Estimates for ideal, clean interfaces

{"compound": "PdTe(10-10) covered by ZrN(100)", "method": "estimated r2SCAN+rVV10", "work of separation per unit area [J m-2]": 1.3}
{"compound": "Sn(110) covered by Fe(100)", "method": "estimated r2SCAN+rVV10", "work of separation per unit area [J m-2]": 2.7}
{"compound": "BP(110) covered by V3Si(110)", "method": "estimated r2SCAN+rVV10", "remark": "this method failed a lab check: work of separation", "work of separation per unit area [J m-2]": 4.2}
{"compound": "GaPO4(0001) covered by AlF3(10-11)", "method": "estimated r2SCAN+rVV10", "work of separation per unit area [J m-2]": 1.8}
{"compound": "Ta6S(001) covered by Ag(111)", "method": "estimated r2SCAN+rVV10", "work of separation per unit area [J m-2]": 3}
{"compound": "CuAl(11-2) covered by ScGe(111)", "method": "estimated r2SCAN+rVV10", "work of separation per unit area [J m-2]": 2.2}
{"compound": "ThN(100) covered by YbHg(111)", "method": "estimated r2SCAN+rVV10", "work of separation per unit area [J m-2]": 1.5}
{"compound": "MoP(10-10) covered by Nb3Al2C(100)", "method": "estimated r2SCAN+rVV10", "work of separation per unit area [J m-2]": 3.3}